Estimates from a network trained on simulations for materials that may not exist (not first-principles results).

Formula, Symmetry, Case, Method, Remark, Result
Ta₂MoSn, "P4/nmm, No. 129", "neutral Ta monovacancy (V_Ta), tantalum chemical potential at its upper limit", ML-r²SCAN, -, defect formation energy 2.09 eV
Ac₈Si₃Te₄S, "R3̄m, No. 166", -, ML-r²SCAN+rVV10, -, plasma frequency 2.81 eV
Ni₄CuZnW₂O₁₂, "P4/m, No. 83", -, ML-r²SCAN, without LO-TO splitting, top optical phonon 828 cm⁻¹
TiTaC, Imma, -, ML-r²SCAN, -, energy of formation -0.64 eV per atom